Within ML-r2SCAN+rVV10 with HSE06 band edges, As at the Ge position in monoclinic PdGeO₄ (space group C2/m) (remark: further charges may be stable) is found to have a (+1/0) thermodynamic transition level above the valence band edge of 2.2 eV.